ML-r2SCAN meta-GGA predicts that LaMnZn11 [C2/m] has a plasma frequency of 3.2 eV.
ML-r2SCAN meta-GGA gives LiSn2 [Cmmm] a plasma frequency of 7.6 eV.
ML-r2SCAN meta-GGA predicts that YbRuZn [R3m] has a r2SCAN plasma frequency of 2.8 eV.
ML-r2SCAN meta-GGA predicts that Mg2AlSi4Pd7 [I-4m2] has a plasma frequency of 4.6 eV.
ML-r2SCAN meta-GGA gives RuRhCuSi [F-43m] a plasma frequency of 5.9 eV.
ML-r2SCAN meta-GGA gives WRh2Pd4 [R3m] a plasma frequency of 4.8 eV.
ML-r2SCAN meta-GGA gives Fe4Pd4Pt [I4/mmm] a plasma frequency of 5.7 eV.
ML-r2SCAN meta-GGA gives Ti3WC4 [Cmmm] a r2SCAN plasma frequency of 5.3 eV.
ML-r2SCAN meta-GGA gives Y4Si3Sn3Ge3Pt [I4/mmm] a plasma frequency of 4.2 eV.
ML-r2SCAN meta-GGA predicts that Ba3Ca2Au2 [C2/m] has a plasma frequency of 2.2 eV.
ML-r2SCAN meta-GGA predicts that Nb3Fe6CuIr2 [C2/m] has a plasma frequency of 2.7 eV.
ML-r2SCAN+rVV10 gives SrZr3Sb2As2 [R3m] a plasma frequency of 2.5 eV.